{"compound": "SrSnxTi1−xO3 (x = 0.25)/AgTaxNb1−xO3 (x = 0.25) interface on a (001) NdGaO3 substrate", "method": "an ML model of a dielectric-dependent hybrid+SOC", "remark": "this method failed a lab check", "CBO (AgTa0.25Nb0.75O3 − SrSn0.25Ti0.75O3) [eV]": -0.64}
{"compound": "YAlxIn1−xO3 (x = 0.25)/Ba0.5Pb0.5Hf0.25Ge0.75O3 interface on a (001) SrTiO3 substrate", "method": "an ML model of a dielectric-dependent hybrid+SOC", "remark": "this method failed a lab check", "CBO (Ba0.5Pb0.5Hf0.25Ge0.75O3 − YAl0.25In0.75O3) [eV]": -1.67}
{"compound": "SrxPb1−xHfO3 (x = 0.5)/CaSnO3 interface on a (001) Ba0.5Pb0.5SnO3 substrate", "method": "an ML model of a dielectric-dependent hybrid+SOC", "remark": "this method failed a lab check", "CBO (CaSnO3 − Sr0.5Pb0.5HfO3) [eV]": -1.31}
{"compound": "BaxPb1−xTiO3 (x = 0.5)/SrZrO3 interface on a (001) SrTiO3 substrate", "method": "an ML model of a dielectric-dependent hybrid+SOC", "remark": "this method failed a lab check", "CBO (SrZrO3 − Ba0.5Pb0.5TiO3) [eV]": 1.94}
{"compound": "β-(AlxGa1−x)2O3 (x = 0.625)/β-(AlxGa1−x)2O3 (x = 0.375) interface on a (010) β-Al0.5Ga1.5O3 substrate", "method": "an ML model of a dielectric-dependent hybrid+SOC", "remark": "this method failed a lab check", "CBO (β-Al0.75Ga1.25O3 − β-Al1.25Ga0.75O3) [eV]": -0.54}
{"compound": "β-Al1.25In0.5Ga0.25O3/β-Ga2O3 interface on a (001) β-Al1.5Ga0.5O3 substrate", "method": "an ML model of a dielectric-dependent hybrid+SOC", "remark": "this method failed a lab check", "CBO (β-Ga2O3 − β-Al1.25In0.5Ga0.25O3) [eV]": -0.35}
{"compound": "SrSnO3/LaScO3 on SrSnO3(001)", "method": "an ML model of a dielectric-dependent hybrid+SOC", "remark": "this method failed a lab check", "CBO (LaScO3 − SrSnO3) [eV]": 2.53}
{"compound": "BaxSr1−xHfO3 (x = 0.5)/CaHfO3 interface on a (001) Ba0.5Sr0.5HfO3 substrate", "method": "an ML model of a dielectric-dependent hybrid+SOC", "remark": "this method failed a lab check", "CBO (CaHfO3 − Ba0.5Sr0.5HfO3) [eV]": 0.54}
{"compound": "NaTaxSb1−xO3 (x = 0.5)/BiGaO3 interface on a (001) BaTi0.75Ge0.25O3 substrate", "method": "an ML model of a dielectric-dependent hybrid+SOC", "remark": "this method failed a lab check", "CBO (BiGaO3 − NaTa0.5Sb0.5O3) [eV]": -0.39}
{"compound": "SrZrxHf1−xO3 (x = 0.75)/SrZrO3 interface on a (001) KTaO3 substrate", "method": "an ML model of a dielectric-dependent hybrid+SOC", "remark": "this method failed a lab check", "CBO (SrZrO3 − SrZr0.75Hf0.25O3) [eV]": -0.07}
{"compound": "BaxPb1−xTiO3 (x = 0.5)/BaxSr1−xTiO3 (x = 0.5) interface on a (001) NdGaO3 substrate", "method": "an ML model of a dielectric-dependent hybrid+SOC", "remark": "this method failed a lab check", "CBO (Ba0.5Sr0.5TiO3 − Ba0.5Pb0.5TiO3) [eV]": 0.06}
{"compound": "β-Al0.25In0.5Ga1.25O3/β-Al1.5In0.25Ga0.25O3 interface on a (−201) β-Al1.5In0.5O3 substrate", "method": "an ML model of a dielectric-dependent hybrid+SOC", "remark": "this method failed a lab check", "CBO (β-Al1.5In0.25Ga0.25O3 − β-Al0.25In0.5Ga1.25O3) [eV]": 0.99}
{"compound": "β-AlxSc1−xLuO3 (x = 0.75)/β-Al0.25In0.25Ga1.5O3 interface on a (001) β-Ga2O3 substrate", "method": "an ML model of a dielectric-dependent hybrid+SOC", "remark": "this method failed a lab check", "CBO (β-Al0.25In0.25Ga1.5O3 − β-Al0.75Sc0.25LuO3) [eV]": -2.00}
{"compound": "NaTaO3/BiAlxSc1−xO3 (x = 0.25) interface on a (001) NdGaO3 substrate", "method": "an ML model of a dielectric-dependent hybrid+SOC", "remark": "this method failed a lab check", "CBO (BiAl0.25Sc0.75O3 − NaTaO3) [eV]": 0.12}
{"compound": "β-AlGaO3/β-(AlxGa1−x)2O3 (x = 0.75) interface on a (−201) β-In0.5Ga1.5O3 substrate", "method": "an ML model of a dielectric-dependent hybrid+SOC", "remark": "this method failed a lab check", "CBO (β-Al1.5Ga0.5O3 − β-AlGaO3) [eV]": 0.37}
{"compound": "SrZrO3/BiYO3 interface on a (001) SrTiO3 substrate", "method": "an ML model of a dielectric-dependent hybrid+SOC", "remark": "this method failed a lab check", "CBO (BiYO3 − SrZrO3) [eV]": -0.76}
{"compound": "Ba0.5Pb0.5Hf0.5Ti0.5O3/Sr0.5Ca0.5SnO3 on Sr0.5Pb0.5SnO3(001)", "method": "an ML model of a dielectric-dependent hybrid+SOC", "remark": "this method failed a lab check", "CBO (Sr0.5Ca0.5SnO3 − Ba0.5Pb0.5Hf0.5Ti0.5O3) [eV]": -0.37}
{"compound": "LaxBi1−xScO3 (x = 0.5)/BaSnO3 interface on a (001) SrZrO3 substrate", "method": "an ML model of a dielectric-dependent hybrid+SOC", "remark": "this method failed a lab check", "CBO (BaSnO3 − La0.5Bi0.5ScO3) [eV]": -1.94}
{"compound": "BiYO3/LaScO3 interface on a (001) Ba0.5Pb0.5TiO3 substrate", "method": "an ML model of a dielectric-dependent hybrid+SOC", "remark": "this method failed a lab check", "CBO (LaScO3 − BiYO3) [eV]": 1.53}
{"compound": "β-Al1.25In0.25Ga0.5O3/β-(AlxGa1−x)2O3 (x = 0.75) interface on a (001) β-In2O3 substrate", "method": "an ML model of a dielectric-dependent hybrid+SOC", "remark": "this method failed a lab check", "CBO (β-Al1.5Ga0.5O3 − β-Al1.25In0.25Ga0.5O3) [eV]": 0.47}
{"compound": "KxAg1−xNbO3 (x = 0.5)/PbZrO3 interface on a (001) KTaO3 substrate", "method": "an ML model of a dielectric-dependent hybrid+SOC", "remark": "this method failed a lab check", "CBO (PbZrO3 − K0.5Ag0.5NbO3) [eV]": 0.94}
{"compound": "Ba0.5Sr0.5HfO3/LaAl0.5Y0.5O3 on SrTiO3(001)", "method": "an ML model of a dielectric-dependent hybrid+SOC", "remark": "this method failed a lab check", "CBO (LaAl0.5Y0.5O3 − Ba0.5Sr0.5HfO3) [eV]": 1.22}
{"compound": "β-Al0.25In0.5Ga1.25O3/β-Al0.75Ga1.25O3 on β-Al0.5Ga1.5O3(001)", "method": "an ML model of a dielectric-dependent hybrid+SOC", "remark": "this method failed a lab check", "CBO (β-Al0.75Ga1.25O3 − β-Al0.25In0.5Ga1.25O3) [eV]": 0.91}
{"compound": "LaAlxLu1−xO3 (x = 0.75)/SrxPb1−xZrO3 (x = 0.5) interface on a (001) SrTiO3 substrate", "method": "an ML model of a dielectric-dependent hybrid+SOC", "remark": "this method failed a lab check", "CBO (Sr0.5Pb0.5ZrO3 − LaAl0.75Lu0.25O3) [eV]": -1.34}